Estimates for ideal, clean interfaces

Ti$_{2}$AlC (0001) [P6$_{3}$/mmc] on an YRh$_{2}$ (110) [Fd$\bar{3}$m] substrate
functional: surrogate r²SCAN+rVV10
work of separation: 4.44 J/m²

Hf$_{2}$Si (001) [I4/mcm] on a ZnF$_{2}$ (100) [P4$_{2}$/mnm] substrate
functional: surrogate r²SCAN+rVV10
remark: this method failed a lab check: work of separation
work of separation: 2.74 J/m²

Zr (0001) [P6$_{3}$/mmc] on a PtAs$_{2}$ (110) [Pa$\bar{3}$] substrate
functional: surrogate r²SCAN+rVV10
remark: this method failed a lab check: work of separation
work of separation: 3.63 J/m²

Ca$_{3}$Ti$_{2}$O$_{7}$ (110) [Cmc2$_{1}$] on a Ga$_{2}$O$_{3}$ (01$\bar{1}$2) [R$\bar{3}$c] substrate
functional: surrogate r²SCAN+rVV10
work of separation: 1.86 J/m²

TaRu (101) [P4/mmm] on a NbSe$_{2}$ (0001) [P6$_{3}$/mmc] substrate
functional: surrogate r²SCAN+rVV10
work of separation: 2.34 J/m²

K$_{2}$Se (110) [Fm$\bar{3}$m] on a Rb$_{2}$S (110) [Fm$\bar{3}$m] substrate
functional: surrogate r²SCAN+rVV10
work of separation: 0.66 J/m²

Pd (110) [Fm$\bar{3}$m] on an AlP (100) [F$\bar{4}$3m] substrate
functional: surrogate r²SCAN+rVV10
remark: this method failed a lab check: work of separation
work of separation: 3.57 J/m²

Fm-3m InTe(100) on Pm-3m FeCo(110)
functional: surrogate r²SCAN+rVV10
work of separation: 1.77 J/m²

NdMg$_{2}$ (111) [Fd$\bar{3}$m] on a ThSiO$_{4}$ (100) [I4$_{1}$/amd] substrate
functional: surrogate r²SCAN+rVV10
remark: this method failed a lab check: work of separation
work of separation: 1.38 J/m²

P4/mmm NbIr(101) on Fm-3m TaN(100)
functional: surrogate r²SCAN+rVV10
work of separation: 3.45 J/m²

Pd$_{3}$S (111) [Cmcm] on a MoP (10$\bar{1}$0) [P$\bar{6}$m2] substrate
functional: surrogate r²SCAN+rVV10
work of separation: 2.99 J/m²

Ti$_{3}$InN (111) [Pm$\bar{3}$m] on a Mg$_{2}$GeO$_{4}$ (111) [Fd$\bar{3}$m] substrate
functional: surrogate r²SCAN+rVV10
remark: this method failed a lab check: work of separation
work of separation: 3.55 J/m²

ZrSi (001) [Cmcm] on a BN (110) [F$\bar{4}$3m] substrate
functional: surrogate r²SCAN+rVV10
remark: this method failed a lab check: work of separation
work of separation: 1.75 J/m²

P4/nmm LaSF(001) on P21/m Bi2In4S9(100)
functional: surrogate r²SCAN+rVV10
work of separation: 0.42 J/m²

Ca(111) on V-ended V2AlC(0001) (211 MAX structure)
functional: surrogate r²SCAN+rVV10
remark: this method has passed no lab check, and failed one on pairs that react
work of separation: 2.29 J/m²

BaAg$_{2}$ (121) [Imma] on a GaSb (100) [F$\bar{4}$3m] substrate
functional: surrogate r²SCAN+rVV10
remark: this method failed a lab check: work of separation
work of separation: 1.25 J/m²

RuAl (110) [Pm$\bar{3}$m] on a GaSb (110) [F$\bar{4}$3m] substrate
functional: surrogate r²SCAN+rVV10
remark: this method failed a lab check: work of separation
work of separation: 2.34 J/m²

PtAl (110) [P2$_{1}$3] on a NbTe$_{4}$ (110) [P4/mcc] substrate
functional: surrogate r²SCAN+rVV10
work of separation: 1.38 J/m²

Co (111) [Fm$\bar{3}$m] on a LaH$_{2}$ (111) [Fm$\bar{3}$m] substrate
functional: surrogate r²SCAN+rVV10
work of separation: 2.53 J/m²

Ti$_{3}$SiC$_{2}$ (0001) [P6$_{3}$/mmc] on a MgB$_{4}$ (001) [Pnma] substrate
functional: surrogate r²SCAN+rVV10
remark: this method failed a lab check: work of separation
work of separation: 4.75 J/m²

Ir (110) [Fm$\bar{3}$m] on a CdP$_{2}$ (100) [Pna2$_{1}$] substrate
functional: surrogate r²SCAN+rVV10
remark: this method failed a lab check: work of separation
work of separation: 2.95 J/m²

SrTl (110) [Pm$\bar{3}$m] on a SiC$_{2}$N$_{4}$ (110) [Pn$\bar{3}$m] substrate
functional: surrogate r²SCAN+rVV10
remark: this method failed a lab check: work of separation
work of separation: 0.81 J/m²

Fd-3m HfMo2(100) on Im-3m V(110)
functional: surrogate r²SCAN+rVV10
work of separation: 4.98 J/m²

PdTe$_{2}$ (0001) [P$\bar{3}$m1] on an AuSn (10$\bar{1}$1) [P6$_{3}$/mmc] substrate
functional: surrogate r²SCAN+rVV10
work of separation: 0.94 J/m²

ZrB$_{2}$ (0001) [P6/mmm] on a LaAlO$_{3}$ (01$\bar{1}$2) [R$\bar{3}$c] substrate
functional: surrogate r²SCAN+rVV10
remark: this method failed a lab check: work of separation
work of separation: 1.97 J/m²

NbAs$_{2}$ (10$\bar{1}$) [C2/m] on a Ti$_{9}$Se$_{2}$ (010) [Pbam] substrate
functional: surrogate r²SCAN+rVV10
work of separation: 1.9 J/m²

MgBr$_{2}$ (0001) [P$\bar{3}$m1] on a Ca$_{3}$SiO (110) [Pnma] substrate
functional: surrogate r²SCAN+rVV10
work of separation: 0.28 J/m²

Zr (0001) on top of WSi$_{2}$ (101)
functional: surrogate r²SCAN+rVV10
remark: this method has passed no lab check, and failed one on pairs that react
work of separation: 4.18 J/m²

BaPd (010) [Cmcm] on a Na (110) [Im$\bar{3}$m] substrate
functional: surrogate r²SCAN+rVV10
work of separation: 0.45 J/m²

Sc (0001) on top of MoB$_{2}$ (01$\bar{1}$2)
functional: surrogate r²SCAN+rVV10
remark: this method has passed no lab check, and failed one on pairs that react
work of separation: 4.16 J/m²

Pb (001) on top of WSi-terminated W$_{5}$Si$_{3}$ (110)
functional: surrogate r²SCAN+rVV10
remark: this method has passed no lab check, and failed one on pairs that react
work of separation: 2.08 J/m²

P42/mnm V8N(100) on F-43m CdSe(110)
functional: surrogate r²SCAN+rVV10
remark: this method failed a lab check: work of separation
work of separation: 2.56 J/m²